Machine-learning estimates, not calculations

Cmcm CaPtO3(010) on Cmcm SnSe(111) | estimated r2SCAN+rVV10 | ideal work of separation: 1.52 J/m2
AlInN2(110) [wurtzite (10-10)] with a ZrIr3(100) overlayer | estimated r2SCAN+rVV10 (remark: this method failed a lab check: work of separation) | ideal work of separation: 2.94 J/m2
R-3m Bi(0001) on C2/m TiO(201) | estimated r2SCAN+rVV10 | ideal work of separation: 1.44 J/m2
LaBO3(011) with a Hf3Al3C5(0001) overlayer | estimated r2SCAN+rVV10 (remark: this method failed a lab check: work of separation) | ideal work of separation: 1.32 J/m2
Sm2O2Se(01-11) with a Ge(100) overlayer | estimated r2SCAN+rVV10 | ideal work of separation: 0.86 J/m2
TiO(20-1) with a Pt(100) overlayer | estimated r2SCAN+rVV10 | ideal work of separation: 4.39 J/m2
Im-3m Ir3Ge7(100) on I4/mcm RbN3(112) | estimated r2SCAN+rVV10 (remark: this method failed a lab check: work of separation) | ideal work of separation: 0.44 J/m2
Sr3SiO(010) with a Zr3GeO8(001) overlayer | estimated r2SCAN+rVV10 | ideal work of separation: 1.76 J/m2
NbTe4(100) with a Cr(111) overlayer | estimated r2SCAN+rVV10 | ideal work of separation: 2.17 J/m2
tetragonal BaTiO3(110) with a Th(110) overlayer | estimated r2SCAN+rVV10 (remark: this method failed a lab check: work of separation) | ideal work of separation: 2.24 J/m2
BeO(0001)A with a VRh3(111) overlayer | estimated r2SCAN+rVV10 (remark: this method failed a lab check: work of separation) | ideal work of separation: 2.59 J/m2
Rb2Te(110) with a ZrB12(110) overlayer | estimated r2SCAN+rVV10 (remark: this method failed a lab check: work of separation) | ideal work of separation: 0.93 J/m2
V2C(110) with a TaN(10-10) [P-6m2] overlayer | estimated r2SCAN+rVV10 | ideal work of separation: 3.64 J/m2
Mg2GeO4(111) with a RbTmO2(0001) overlayer | estimated r2SCAN+rVV10 | ideal work of separation: 0.74 J/m2
SrZnO2(101) with a Bi(01-12) overlayer | estimated r2SCAN+rVV10 (remark: this method failed a lab check: work of separation) | ideal work of separation: 0.67 J/m2
Ga2Te5(100) with a NbAs(103) overlayer | estimated r2SCAN+rVV10 (remark: this method failed a lab check: work of separation) | ideal work of separation: 0.57 J/m2
TiSe(10-10) with a ZrIr3(100) overlayer | estimated r2SCAN+rVV10 | ideal work of separation: 3.5 J/m2
YB4(100) with a NiB(110) overlayer | estimated r2SCAN+rVV10 | ideal work of separation: 3.31 J/m2
IrO2(100)–NiAl(110) interface | estimated r2SCAN+rVV10 (remark: this method has passed no lab check, and failed one on pairs that react) | ideal work of separation: 3.32 J/m2
Cu2HgSiSe4(110) with a Ta2Se(001) overlayer | estimated r2SCAN+rVV10 (remark: this method failed a lab check: work of separation) | ideal work of separation: 0.35 J/m2
InBi(001) with a V3Sb(100) overlayer | estimated r2SCAN+rVV10 | ideal work of separation: 2.1 J/m2
PaIr3(111) with a ScPd3(111) overlayer | estimated r2SCAN+rVV10 | ideal work of separation: 4.53 J/m2
PdCoO2(01-12) with a Zr2Ni(110) overlayer | estimated r2SCAN+rVV10 | ideal work of separation: 4.42 J/m2
F-43m CuI(110) on R-3c Al2O3(0001) | estimated r2SCAN+rVV10 | ideal work of separation: 0.36 J/m2
BaAg5(0001) with a PdTe(10-10) overlayer | estimated r2SCAN+rVV10 | ideal work of separation: 1.38 J/m2
SrZn2P2(0001) with a Ti5Al2C3(0001) overlayer | estimated r2SCAN+rVV10 (remark: this method failed a lab check: work of separation) | ideal work of separation: 2.78 J/m2
Pmmn Cu3Ge(001) on I4/mmm WSi2(001) | estimated r2SCAN+rVV10 | ideal work of separation: 2.66 J/m2
SrN2O6(110) with a Cu2GeSe3(010) overlayer | estimated r2SCAN+rVV10 | ideal work of separation: 0.22 J/m2
trigonal SiO2(10-10) with a Pd3S(001) overlayer | estimated r2SCAN+rVV10 (remark: this method failed a lab check: work of separation) | ideal work of separation: 1.62 J/m2
Sc2O2S(0001) with a Hf3Te2(001) overlayer | estimated r2SCAN+rVV10 (remark: this method failed a lab check: work of separation) | ideal work of separation: 0.29 J/m2
Pm-3m LaB6(111) on P63/mmc Al5C3N(0001) | estimated r2SCAN+rVV10 (remark: this method failed a lab check: work of separation) | ideal work of separation: 0.95 J/m2
PtF4(010) with a ScRh3(100) overlayer | estimated r2SCAN+rVV10 (remark: this method failed a lab check: work of separation) | ideal work of separation: 4.97 J/m2